Properties predicted by machine learning for known or invented materials (not calculations)

Gd3Al3ZnAsS4O7 (space group P-1), at 300 K; ML-DFT (r2SCAN); κph ∥ c 2.97 W/(m K)
CrCo6Al (space group Fm-3m, no. 225); ML-DFT (r2SCAN); energy of the lowest non-ferromagnetic order relative to the ferromagnetic state -53 meV per magnetic atom
Ba5Te4S (space group Immm); ML-r2SCAN+rVV10 shifted to the HSE06 gap; Abbe value 8.6
Ba4SrCa10Pb10 (space group Cmmm, no. 65); ML-DFT (r2SCAN); 633 nm reflectance 49.7 %
Mn2Ti3Mg(PO4)6 (space group P-3m1, no. 164); ML-r2SCAN+U; first-order pressure coefficient of the electronic gap -10 meV/GPa
SrAg5(10-10) [P6/mmm] on top of SnO2(110) [P42/mnm], lattice match 2; ML-r2SCAN+rVV10 with HSE06 band edges (remark: this method failed a lab check); p-type barrier height 3.22 eV
Ca2PtRh4B4 (space group Fmmm, no. 69); ML-DFT (r2SCAN); 650 nm reflectance 57.9 %
Mg2ZnTe3 (space group Cc, no. 9); ML-r2SCAN+rVV10; cV(298 K) 0.286 J g⁻¹ K⁻¹